Calculated results with some random noise added

wurtzite GaN, Mg_{Ga}–Mn_{Ga} / approximate HSE06 / binding energy Eb (positive if bound) for (Mg_{Ga}-Mn_{Ga})^0 from Mg_{Ga}^-1 + Mn_{Ga}^+1: 0.89 eV
4H-SiC, S_{C}–Vac_{C} / approximate HSE06 / binding energy Eb (positive if bound) for (S_{C}-Vac_{C})^+2 from S_{C}^+2 + Vac_{C}^0: 0.38 eV
β-Ga2O3 [C2/m, no. 12], Vac_{Ga}–H_{i} / approximate HSE06 (remark: v_Ga–H_i can rearrange into a lower defect; the host may rearrange around v_Ga(-2); v_Ga can rearrange into a lower defect) / binding energy Eb (positive if bound) for (Vac_{Ga}-H_{i})^-1 from Vac_{Ga}^-2 + H_{i}^+1: 2.38 eV
wurtzite AlN [P6_3mc, no. 186], Hf_{Al}–Ti_{Al} / approximate HSE06 / binding energy Eb (positive if bound) for (Hf_{Al}-Ti_{Al})^-1 from Hf_{Al}^0 + Ti_{Al}^-1: 0.72 eV
cubic Y2O3 [Ia-3], Al on Y's site next to F on O's site / approximate HSE06 / binding energy Eb (positive if bound) for neutral pair from neutral constituents: 0.59 eV
monoclinic ZrO2, Al_{Zr}–F_{i} / approximate HSE06 (remark: Al_Zr–F_i(0) can rearrange into a lower defect; Al_Zr–F_i can rearrange into a lower defect; the host may rearrange around F_i(0); F_i can rearrange into a lower defect) / binding energy Eb (positive if bound) for neutral pair from neutral constituents: 1.97 eV
hafnium zirconium oxide (HfZrO4) [Pc, no. 7], W_{Hf}–Y_{Zr}, chemically ordered alloy / approximate HSE06 (remark: some electrons of W_Hf–Y_Zr(-5) may be the host's own; some electrons of W_Hf(-4) may be the host's own) / binding energy Eb (positive if bound) for (W_{Hf}-Y_{Zr})^-5 from W_{Hf}^-4 + Y_{Zr}^-1: -0.05 eV